## InAs0.5625P0.4375/ZnS0.625Se0.25Te0.125 on GaAs(001)
ML-HSE06 with spin–orbit coupling results
remark: this method failed a lab check
hole barrier from the first layer into the second: 0.90 eV

## tetragonal Ba₄In₂Te₂S₅ in P4/mbm
ML-r2SCAN+rVV10 results
shear modulus: 21.8 GPa

## monoclinic Ti₃BiPt₄Pb₃Se₁₂ in C2/m
ML-r2SCAN+rVV10 results
shear modulus: 26.5 GPa

## 1L α-In₂Se₃ (octahedral In down) on a VN (100) electrode
ML-r2SCAN+rVV10 with HSE06 band edges results
remark: this method failed a lab check
electron barrier: -0.50 eV

## cubic PdZn intermetallic in Pm3̄m, (110) surface plane
ML-RPBE results
adsorption energy of CO by RPBE: -0.70 eV

## Hf6Ti6Ga4BRh in P-62m, (11-22) surface
ML-r²SCAN results
work function: 3.90 eV

## Pd₄Se (001) grown on Nb₂GaC (0001)
ML-r2SCAN+rVV10 results
remark: this method failed a lab check
work of separation: 4.92 J/m²

## K4NiF6 in R-3c
ML-r2SCAN+U results
remark: without LO-TO splitting
highest zone-center phonon frequency: 403 cm-1

## CaDy2HfO6 in R3, Ca on Dy's site, in the growth that favours it most
ML-r2SCAN with HSE06 band edges results
remark: further charges may be stable
formation energy with Fermi level in mid gap: -0.60 eV

## NAsSe3 in Pnma
ML-r2SCAN+rVV10 results
mean electron effective mass: 0.40 m_e

## glassy Se₀.₉₃Nb₀.₀₇ (2.439 g/cm3)
ML-r²SCAN results
remark: a learned potential made the glass
static dielectric constant: 11.6

## orthorhombic Sr₂YAlCr₂O₇ in Ima2
ML-r2SCAN+U results
bulk modulus: 124 GPa

## tetragonal Ca₂AsO₄ in I4₁/acd, Ca interstitial migration, ion charge: 2, path: the easiest
ML-HSE06 on a learned potential's paths results
migration barrier: 0.52 eV

## triclinic Sc₂Al₂MoWO₁₁ in P1̄
ML-r²SCAN results
formation energy: -2.99 eV/atom

## tetragonal In₂GeTe in I4̄2d
ML-r2SCAN+rVV10 results
remark: without LO-TO splitting
highest zone-center phonon frequency: 244 cm-1

## SnS in Cmcm, interstitial H
an ML model of the study of a defect (r2SCAN+rVV10, against HSE06's band edges) results
remark: further charges may be stable
defect's formation energy in mid-gap, under the growth that favours it: 1.51 eV

## tetragonal Cr(NO₃)₂ in P4̄m2
ML-r2SCAN+rVV10 results
hole mass: 7.9 m_e

## rhombohedral YOF in R3̄m, N_O, at the chemical potential limit most favorable to the defect
ML-r2SCAN with HSE06 band edges results
remark: further charges may be stable
formation energy with Fermi level in mid gap: 1.42 eV

## glassy Se₀.₄₄S₀.₃₆Ge₀.₁₃Si₀.₀₇
ML-r2SCAN+D3 results
remark: a learned potential made the glass
predicted gap without tail states: 2.04 eV

## Sr3SnO4 in P63mc, (0001) surface
ML-r²SCAN results
ionization energy: 4.47 eV

## glassy Se₀.₆₅Ge₀.₂₇As₀.₀₈
ML-r2SCAN+rVV10 results
remark: a learned potential made the glass
density: 4.18 g/cm³

## orthorhombic BaPo₂MnS₄ in I222
ML-r²SCAN results
remark: without LO-TO splitting
highest zone-center phonon frequency: 322 cm-1

## NiAl (110) grown on trigonal GeO₂ (101̄0)
ML-r2SCAN+rVV10 results
remark: this method failed a lab check
work of separation: 2.41 J/m²

## tetragonal barium lead tungsten oxide BaPbW₂O₈ in I4̄
ML-HSE06 results
predicted band gap: 4.92 eV